A fitted model's guesses

[ML-HSE06, on the structure from r²SCAN+U] As2BaCoO9Pb2 (#2): electronic permittivity = 3.70
[ML-HSE06] Br9La15O30Se4Te2 (#11): electronic permittivity = 3.94
[ML-r²SCAN] strontium orthovanadate (#12): electronic permittivity by r2SCAN = 3.51
[ML-HSE06] AgS2Sc (#164): electronic permittivity = 7.72
[ML-HSE06, on the structure from r²SCAN+U] Cu3NiO4 (#2): electronic permittivity in HSE06 = 5.68
[ML-HSE06] B2BaIn2Se8 (#15): electronic permittivity = 6.11
[ML-r²SCAN] distrontium stannate (#62): electronic permittivity by r2SCAN = 3.20
[ML-r²SCAN+U] Ir2MnO12W3 (#14): electronic permittivity = 8.8
[ML-r²SCAN] HfRaSe3 (#62): electronic permittivity by r2SCAN = 8.3
[ML-r²SCANh] AlLi3O4Rb2 (#72): electronic permittivity = 2.74
[ML-r²SCAN and r²SCAN+rVV10] ordered AlCd0.25Hg0.75BiTe (#19): electronic permittivity = 13.5
[ML-r²SCAN] HoLiO2 (R-3m): electronic permittivity = 3.57
[ML-r²SCAN] CrNpO6Sr (#2): electronic permittivity = 4.83
[ML-HSE06] Bi2Ca2P2SnSr (#5): electronic permittivity = 14.4
[ML-r²SCAN] AlLa2O6Sc (#148): electronic permittivity = 4.53
[ML-r²SCAN] O6Ti2Zr (#136): electronic permittivity by r2SCAN = 6.04
[ML-HSE06] Al2AuBa3O6Te (#1): electronic permittivity = 4.51
[ML-HSE06] FrS2Sc (#194): electronic permittivity = 5.23
[ML-r²SCAN+U+rVV10 and HSE06] CaF12Ta2 (#2): electronic permittivity = 2.14
[ML-r²SCAN] Al2SeO4(CO3) (P2): electronic permittivity = 2.77
[ML-HSE06] CaCd2Sb2 (#164): electronic permittivity = 12.5
[ML-HSE06] Fr8I24Pt3W (#1): electronic permittivity = 4.62
[ML-HSE06] CoF4Hg (#65): electronic permittivity = 2.66
[ML-HSE06] MnPo3Si (#2): electronic permittivity = 11.6